Estimated by a model fitted to DFT

Crystal & Theory & Remark & Result \\
\hline
Fm$\bar{3}$m Au(111)/F$\bar{4}$3m InAs(100) interface & ML-predicted r²SCAN+rVV10 & this method failed a lab check: work of separation & interface separation energy 1.25 J/m2 \\
Fd$\bar{3}$m ZnAl$_2$O$_4$(100)/P$\bar{4}$m2 Ga$_2$AsP(001) [zincblende (100)] interface & ML-predicted r²SCAN+rVV10 & - & interface separation energy 2.1 J/m2 \\
P4/mmm CuAu(110)/I4/mmm TiAl$_3$(101) interface & ML-predicted r²SCAN+rVV10 & - & interface separation energy 3.25 J/m2 \\
P6/mmm LaZn$_5$(0001)/P4/mmm MnIr(112) interface & ML-predicted r²SCAN+rVV10 & - & interface separation energy 3.52 J/m2 \\
Fm$\bar{3}$m Au(110)/Pnma TiSi(001) interface & ML-predicted r²SCAN+rVV10 & - & interface separation energy 2.83 J/m2 \\
C2/m Sb$_2$AsS$_2$(20$\bar{1}$)/Pbcm CaNb$_2$O$_4$(010) interface & ML-predicted r²SCAN+rVV10 & - & interface separation energy 0.92 J/m2 \\
Pm-3m K3OI(100) on C2/c Y2MoO6(010) & ML-predicted r²SCAN+rVV10 & - & interface separation energy 1.55 J/m2 \\
P4$_2$/mnm RuO$_2$(110)/I4/mmm WSi$_2$(001) interface & ML-predicted r²SCAN+rVV10 & - & interface separation energy 3.56 J/m2 \\
P-31c Ti6O(0001) on Fm-3m SrO(100) & ML-predicted r²SCAN+rVV10 & this method failed a lab check: work of separation & interface separation energy 1.28 J/m2 \\
P4$_2$/mnm GeO$_2$(110)/Fm$\bar{3}$m SrS(100) interface & ML-predicted r²SCAN+rVV10 & - & interface separation energy 0.74 J/m2 \\
C2/m CoGe(100)/P$\bar{6}$m2 MoP(0001) interface & ML-predicted r²SCAN+rVV10 & - & interface separation energy 4.05 J/m2 \\
Pm-3m YAg(110) on P-1 In4Sn3O12(001) & ML-predicted r²SCAN+rVV10 & this method failed a lab check: work of separation & interface separation energy 3.43 J/m2 \\
Pm$\bar{3}$m VRh$_3$(110)/Fm$\bar{3}$m Pd(100) interface & ML-predicted r²SCAN+rVV10 & - & interface separation energy 4.91 J/m2 \\
P4/mmm TiAl(110)/Pnma MoGe$_2$(001) interface & ML-predicted r²SCAN+rVV10 & - & interface separation energy 3.16 J/m2 \\
P6$_3$/mmc Cr$_2$AlC(0001)/F$\bar{4}$3m CuI(110) interface & ML-predicted r²SCAN+rVV10 & this method failed a lab check: work of separation & interface separation energy 1.68 J/m2 \\
P63/mmc Ru(10-11) on P-31m Li2ZrF6(20-21) & ML-predicted r²SCAN+rVV10 & this method failed a lab check: work of separation & interface separation energy 0.31 J/m2 \\
R$\bar{3}$m LaCuO$_2$(01$\bar{1}$2)/I4/mmm Sr$_3$Ti$_2$O$_7$(001) interface & ML-predicted r²SCAN+rVV10 & - & interface separation energy 1.08 J/m2 \\
K(110) bonded to MgTiO$_3$(0001) & ML-predicted r²SCAN+rVV10 & this method failed a lab check: a work of adhesion's change between two substrates & work of interfacial separation per unit area 1.04 J/m2 \\
R3m GeTe(11$\bar{2}$0)/Cmce LaOS(110) interface & ML-predicted r²SCAN+rVV10 & - & interface separation energy 0.7 J/m2 \\
Pnma TiSi(210)/Fm$\bar{3}$m NbC(100) interface & ML-predicted r²SCAN+rVV10 & - & interface separation energy 1.92 J/m2 \\
Cmcm Nb$_2$B$_3$(010)/Pnma AlO$_2$H(100) interface & ML-predicted r²SCAN+rVV10 & this method failed a lab check: work of separation & interface separation energy 0.64 J/m2 \\
P$\bar{3}$m1 PtTe$_2$(0001)/C2/c LaNbO$_4$(110) interface & ML-predicted r²SCAN+rVV10 & this method failed a lab check: work of separation & interface separation energy 0.43 J/m2 \\
I41/amd ThCl4(001) on P4/nmm BiOBr(001) & ML-predicted r²SCAN+rVV10 & - & interface separation energy 0.27 J/m2 \\
P4/mmm MnPt(110)/F$\bar{4}$3m AlSb(110) interface & ML-predicted r²SCAN+rVV10 & this method failed a lab check: work of separation & interface separation energy 2.12 J/m2 \\